# Predictions of a model fitted to DFT for materials that may not exist (not first-principles results)

| Compound | Space group | Case | Theory | Result |
|---|---|---|---|---|
| HfCaS3 | C2/m | - | ML-r²SCAN shifted to the HSE06 gap | ideal PCE at 0.5 μm absorber thickness (direct transitions only) 5.8 % |
| AlSn2AgS4 | I-42m | - | ML-r2SCAN | phonon free energy Fph(600 K) -172 meV atom⁻¹ |
| Ag2AlBSe4 | P2/m | (21-1) surface, from the bulk band edges | ML-HSE06 | CBM depth below vacuum 4.03 eV |
| Ni5Sr2Sb4As | P42/mmc | - | ML-r2SCAN | magnitude of the spin polarization at the Fermi level 2.2 % |